Estimates, from a fitted model

For each compound: ML-estimated volume per atom [Å³]; ML-estimated room-temperature thermal conductivity [W/mK]; ML-estimated formation enthalpy [eV/atom]; ML-estimated bulk modulus K [GPa]; ML-estimated Young's modulus [gigapascals]
Rb$_2$SmF$_5$ (Pna2$_1$) = 19.65, 1.2, -3.67, 31, 38.9
Sr$_2$CoSe$_2$Br$_2$O$_6$ = 18.01, 1.2, -1.83, 41, 51
V$_2$Zn$_2$Ge$_2$H$_8$Ru$_2$O$_7$ = 10.52, 1.8, -1.09, 73, 84
K$_3$CoNI$_4$O$_3$ = 30.6, 0.8, -1.12, 16, 17.8
CaScAlZrO$_6$ = 11.17, 3.8, -3.69, 170, 252
P$_5$Ca$_2$O$_{12}$ = 13.30, 3.4, -2.66, 48, 67
CaSi$_2$(FeO$_4$)$_2$ = 11.95, 4.0, -2.66, 110, 137
CdCeSi2Se6 = 25.6, 0.9, -1.02, 40, 48.6